formula  symmetry  case  functional  result
orthorhombic NbVCo  Pnma, orthorhombic  -  ML-r²SCAN  bulk modulus 211 GPa
hexagonal Ru  P6₃/mmc, hexagonal  dilute Si dopant  ML-r²SCAN  heat of solution from its element -0.48 eV